Surrogate-model predictions for materials that may not exist (not calculations):

crystal	theory	remark	estimated Tauc gap [eV]
amorphous aluminum silicon oxynitride (Si/(Al+Si) = 0.37, N/(N+O) = 0.08)	ML-r²SCAN with HSE06's shift	a learned potential made the glass; this method failed a lab check	5.80
a-In0.12Ge0.51P0.1Te0.27	ML-r²SCAN with HSE06's shift	a learned potential made the glass; this method failed a lab check	0.31
a-W0.44Al0.43Si0.13O2.23	ML-r²SCAN with HSE06's shift	a learned potential made the glass; this method failed a lab check	4.37
amorphous Mg30Ga22S22Te26	ML-r²SCAN with HSE06's shift	a learned potential made the glass; this method failed a lab check	1.85
a-Hf0.77Si0.14In0.09O1.96	ML-r²SCAN with HSE06's shift	a learned potential made the glass; this method failed a lab check	5.20
Ti0.72Ta0.02Sb0.26 metallic glass	ML-r²SCAN with HSE06's shift	a learned potential made the glass; this method failed a lab check	2.70
amorphous aluminum silicon oxynitride (Si/(Al+Si) = 0.32, N/(N+O) = 0.5)	ML-r²SCAN with HSE06's shift	a learned potential made the glass; this method failed a lab check	4.74
a-As0.05Sb0.2Te0.7Se0.05	ML-r²SCAN with HSE06's shift	a learned potential made the glass; this method failed a lab check	0.54
a-Lu0.85La0.15O1.5	ML-r²SCAN with HSE06's shift	a learned potential made the glass; this method failed a lab check	5.06
a-Hf0.92P0.08O2.04	ML-r²SCAN with HSE06's shift	a learned potential made the glass; this method failed a lab check	5.54
a-La0.7Al0.3O1.5	ML-r²SCAN with HSE06's shift	a learned potential made the glass; this method failed a lab check	5.28
a-As0.35Sb0.29Te0.36	ML-r²SCAN with HSE06's shift	a learned potential made the glass; this method failed a lab check	0.52
amorphous Si95Co5 oxynitride with 36% N	ML-r²SCAN with HSE06's shift	a learned potential made the glass; this method failed a lab check	4.49
a-Si0.26S0.74	ML-r²SCAN with HSE06's shift	a learned potential made the glass; this method failed a lab check	3.20
amorphous Si66Al22B12 oxide	ML-r²SCAN with HSE06's shift	a learned potential made the glass; this method failed a lab check	7.06
a-Ge0.35As0.35S0.3	ML-r²SCAN with HSE06's shift	a learned potential made the glass; this method failed a lab check	0.86